Learned estimates of DFT results (not simulated directly):

1. CdSbO2Cl (space group Pnma), 300 K: ML-r2SCAN CV/V 1.98 MJ/(m³ K)
2. Hg2ZnS3 (space group Pnma), 300 K: ML-r2SCAN CV/V 1.63 MJ/(m³ K)
3. Rb2Mg2FeH8 (space group Pbam), 300 K: ML-r2SCAN CV/V 1.71 MJ/(m³ K)
4. CaCu3Fe2Ta2O12 (space group Pn-3), 300 K: ML-r2SCAN CV/V 3.03 MJ/(m³ K)
5. MnPt3O8 (space group Cm), 300 K: ML-r2SCAN+U CV/V 2.56 MJ/(m³ K)
6. AgGaSe2 (space group I-42d), 300 K: ML-r2SCAN+rVV10 CV/V 1.61 MJ/(m³ K)
7. MgHfFe2Sb2 (space group I-42d), 300 K: ML-r2SCAN CV/V 2.10 MJ/(m³ K)
8. MgPdO3 (space group R-3), 300 K: ML-r2SCAN CV/V 2.90 MJ/(m³ K)
9. Ho2HfTe5 (space group Pnma), at 300 K: ML-r2SCAN CV/V 1.39 MJ/(m³ K)
10. KHfO(AsO4) (space group P-1), 300 K: ML-r2SCAN CV/V 2.16 MJ/(m³ K)
11. Li2MgUS4 (space group P2/m), 300 K: ML-r2SCAN CV/V 1.97 MJ/(m³ K)
12. Mg6NiMnO8 (space group P4/mmm), 300 K: ML-r2SCAN+U CV/V 3.32 MJ/(m³ K)
13. Ca3SnS4 (space group P4/mmm), 300 K: ML-r2SCAN+rVV10 CV/V 1.66 MJ/(m³ K)
14. InOF (space group Pmmn), at 300 K: ML-r2SCAN+rVV10 CV/V 2.59 MJ/(m³ K)
15. BaMgO2 (space group P4/mmm), at 300 K: ML-r2SCAN CV/V 2.31 MJ/(m³ K)
16. Tl2W3O12 (space group C2/c), 300 K: ML-r2SCAN+U CV/V 2.27 MJ/(m³ K)
17. Ba4Li2AlSnF20 (space group Cmcm), 300 K: ML-r2SCAN CV/V 2.51 MJ/(m³ K)
18. FeTiO4 (space group C2/m), 300 K: ML-r2SCAN+U CV/V 2.71 MJ/(m³ K)
19. Li4Ca3Mg2Sb2O12 (space group C2/c), at 300 K: ML-r2SCAN CV/V 2.87 MJ/(m³ K)
20. Ba2ZnCrO6 (space group Fm-3m), 300 K: ML-r2SCAN CV/V 2.75 MJ/(m³ K)
21. LiTbO2 (space group Pnma), at 300 K: ML-r2SCAN CV/V 2.66 MJ/(m³ K)
22. CsCuSe4 (space group P212121), 300 K: ML-r2SCAN+rVV10 CV/V 1.40 MJ/(m³ K)
23. CsKS (space group P4/nmm), 300 K: ML-r2SCAN+rVV10 CV/V 1.12 MJ/(m³ K)
24. IrSbSe (space group P213), 300 K: ML-r2SCAN CV/V 1.95 MJ/(m³ K)
25. CuGaHfSe3 (space group Cmcm), 300 K: ML-r2SCAN CV/V 1.78 MJ/(m³ K)
26. Sr2CdP2 (space group Cmc21), 300 K: ML-r2SCAN CV/V 1.45 MJ/(m³ K)
27. NdVO4 (space group Cmce), 300 K: ML-r2SCAN CV/V 2.10 MJ/(m³ K)
28. CaZrF6 (space group P21/c), 300 K: ML-r2SCAN CV/V 2.14 MJ/(m³ K)
29. Mg8TeSe7 (space group F-43m), 300 K: ML-r2SCAN CV/V 1.40 MJ/(m³ K)
30. Ba2PrGaSe5 (space group Cmc21), 300 K: ML-r2SCAN+rVV10 CV/V 1.34 MJ/(m³ K)
31. Bi2MgO6 (space group P-31m), 300 K: ML-r2SCAN CV/V 2.57 MJ/(m³ K)
32. Ba2HgTe3 (space group Pnma), at 300 K: ML-r2SCAN+rVV10 CV/V 1.10 MJ/(m³ K)